Surrogate-model predictions

4H-silicon carbide [No. 186], vanadium incorporated on the Si sublattice complexed with a vanadium interstitial | ML-HSE06 | Eb for (vanadium_Si-vanadiumᵢ)•• formed from vanadium_Si× + vanadiumᵢ•• (energy cost of separating the pair): 1.32 eV
monoclinic HfO2 [P21/c], Ta_Hf-W_Hf pair | ML-estimated HSE06 | fixed-charge binding energy for Ta_Hf(-1) + W_Hf(-1) → Ta_Hf–W_Hf(-2): 0.01 eV